Approximate values from a learned model for real and hypothetical materials (not first-principles results).

At the ML-r2SCAN+U level, tetragonal AlBBeO6Ti (I-4) (300 K) shows a 50% thermal conductivity accumulation frequency of 95 1/cm.

At the ML-r2SCAN+U level, monoclinic CrHLiMnO5 (P21/c) (300 K) shows a 50% thermal conductivity accumulation frequency of 97 1/cm.

At the ML-r2SCAN level, tetragonal Ba4F13LaMg2Po (P4/nbm) (300 K) shows a 50% thermal conductivity accumulation frequency of 39.5 1/cm.

According to ML-r2SCAN+U, BaCuFeO3 (Cmce) (at 300 K) has a 50% thermal conductivity accumulation frequency of 45.5 1/cm.

At the ML-r2SCAN level, monoclinic Cl3H6Lu2O6Tm (P21) (300 K) shows a 50% thermal conductivity accumulation frequency of 37.7 1/cm.

At the ML-r2SCAN level, SnPd2O6 (Pnma) (at 300 K) shows a 50% thermal conductivity accumulation frequency of 82.4 1/cm.

According to ML-r2SCAN, tetragonal HfSiTe4 (I-4m2) (300 K) has a 50% thermal conductivity accumulation frequency of 35.2 1/cm.

According to ML-r2SCAN, trigonal AtLiNiO6 (P312) (300 K) has a 50% thermal conductivity accumulation frequency of 72.5 1/cm.

At the ML-r2SCAN level, rhombohedral LaO12Sr3Ta3 (R3m) (300 K) shows a 50% thermal conductivity accumulation frequency of 60.1 1/cm.

At the ML-r2SCAN+rVV10 level, monoclinic Be2CdMgTe4 (Pc) (300 K) shows a 50% thermal conductivity accumulation frequency of 30.5 1/cm.

At the ML-r2SCAN+rVV10 level, monoclinic As7Rb3S9Se3 (C2/m) (300 K) shows a 50% thermal conductivity accumulation frequency of 24.9 1/cm.

According to ML-r2SCAN, orthorhombic AgO4SnYb (Pnma) (300 K) has a 50% thermal conductivity accumulation frequency of 47.2 1/cm.

At the ML-r2SCAN level, trigonal BiO6RuTi (P312) (300 K) shows a 50% thermal conductivity accumulation frequency of 66.8 1/cm.

At the ML-r2SCAN level, orthorhombic CuO3ScSr (Cmcm) (300 K) shows a 50% thermal conductivity accumulation frequency of 70.0 1/cm.

At the ML-r2SCAN level, KCuCdTe2 (Pnma) (at 300 K) shows a 50% thermal conductivity accumulation frequency of 24.3 1/cm.

According to ML-r2SCAN+rVV10, monoclinic PtSSe (P21/m) (300 K) has a 50% thermal conductivity accumulation frequency of 75.2 1/cm.

At the ML-r2SCAN level, cubic B6O12SZn4 (I-43m) (300 K) shows a 50% thermal conductivity accumulation frequency of 65.0 1/cm.

At the ML-r2SCAN level, rhombohedral Gd12IrO24Ru (R-3) (300 K) shows a 50% thermal conductivity accumulation frequency of 46.7 1/cm.

At the ML-r2SCAN+U level, trigonal CoInO6Se (P-31c) (300 K) shows a 50% thermal conductivity accumulation frequency of 85.8 1/cm.

According to ML-r2SCAN+U, monoclinic BiMnO6W (Cc) (300 K) has a 50% thermal conductivity accumulation frequency of 42.5 1/cm.

At the ML-r2SCAN+U level, CrVMo2O6 (R3) (at 300 K) shows a 50% thermal conductivity accumulation frequency of 83.6 1/cm.

At the ML-r2SCAN level, rhombohedral Na4O12TaV3 (R3) (300 K) shows a 50% thermal conductivity accumulation frequency of 50.6 1/cm.

At the ML-r2SCAN+U level, trigonal Cl6CrTl3 (P-31c) (300 K) shows a 50% thermal conductivity accumulation frequency of 19.5 1/cm.

At the ML-r2SCAN level, cubic O8W2Zr (P213) (300 K) shows a 50% thermal conductivity accumulation frequency of 45.5 1/cm.